Estimated by a model fitted to DFT

Within estimated r²SCAN+rVV10, HfH$_2$(112) (I4/mmm) on Ni$_3$C(11$\bar{2}$3) (R$\bar{3}$c) is found to have a work of separation (WoS) of 3.5 J m⁻².
Pt$_2$Si(100) (I4/mmm) on ScGe(010) (Cmcm) was studied in estimated r²SCAN+rVV10, where its work of separation (WoS) equals 2.76 J m⁻².
YMg(100) (Pm$\bar{3}$m) on ZrN(100) (Fm$\bar{3}$m) was studied in estimated r²SCAN+rVV10, where its work of separation (WoS) equals 2.1 J m⁻².
Within estimated r²SCAN+rVV10, K(100) (Im$\bar{3}$m) on Na$_2$Te(110) (Fm$\bar{3}$m) (remark: this method failed a lab check: work of separation) is found to have a work of separation (WoS) of 0.29 J m⁻².
Within estimated r²SCAN+rVV10, I41/a SrMoO4(001) on Pm-3m K3OI(100) is found to have a work of separation (WoS) of 1.04 J m⁻².
Within estimated r²SCAN+rVV10, ThSe(100) (Fm$\bar{3}$m) on CuAu$_3$(110) (Pm$\bar{3}$m) is found to have a work of separation (WoS) of 2.38 J m⁻².
ScS(100) (Fm$\bar{3}$m) on ScF$_3$(100) (Pm$\bar{3}$m) was studied in estimated r²SCAN+rVV10 (remark: this method failed a lab check: work of separation), where its work of separation (WoS) equals 0.51 J m⁻².
Within estimated r²SCAN+rVV10, W(110) (Im$\bar{3}$m) on TaON(111) (P2$_1$/c) (remark: this method failed a lab check: work of separation) is found to have a work of separation (WoS) of 2.92 J m⁻².